Estimates, from a fitted model

For each compound: ML-estimated energy gap [eV]; ML-estimated bulk modulus [GPa]; ML-estimated Debye temperature θ_D [K]
SiS: 1.66 28 334
Ca₉Au₂O₁₂: 2.77 120 431
CsLi₀.₆₈Na₀.₃₂MoO₄: 4.32 26 240
Al₂Se₂.₅₇Te₀.₄₃: 3.03 32 238
ZnGa2SnSe4S: 2.20 39 231
YbMg₂Bi₀.₅Sb₁.₅: 0.52 41 225
SbInSe₃: 1.24 34 175
Ni0.77Fe0.23Al2O4: 3.27 220 727
BaSb₄S₇: 1.69 29 209
Ag₃Rb₂S₇Sb₃: 2.08 22 166
Cu₀.₄₈₅Ag₀.₀₁₅GePb₁.₇₅S₄: 1.55 39 205
LaBiTeSO: 0.38 53 195
Cd1.2Be0.8Sn2As3P: 0.90 65 277
In₂PbO₄: 2.86 120 278
Ge₀.₂₁Te₀.₂Pb₀.₇₉Se₀.₈: 0.36 42 171
HoYO₃: 5.82 150 449
monoclinic BaTeSe₂ [Pm, No. 6]: 1.21 32 184
KZn₄(InO₃)₃: 2.75 130 387
K₆I₄Se: 3.61 13 144
Cr2LuO4: 2.57 180 483
Fe₀.₇Mn₀.₃V₂S₄: 0.58 90 373
hexagonal Rb₂Pb₃C₃S₉F₂ [P6₃/mmc, No. 194]: 2.59 26 184
HfO₁.₈Cl₀.₂: 5.44 180 419
Cs₃SbTe₃: 1.77 11 105
As₇.₈₅Ga₀.₁₅S₈.₁: 2.22 11 171
RbNa₂AsSe₄: 2.07 19 164
NaAl₀.₄₉Te₁.₅₁O₆: 3.22 110 464
CsYb2GaCl10: 3.66 16 163
YbP₂PrO₈: 4.11 130 471
K₀.₉Tl₀.₁Cl: 6.35 17 206
BN₀.₉₈S₀.₀₂: 5.77 230 1459
TeC₄Se₂I₂: 1.77 12 134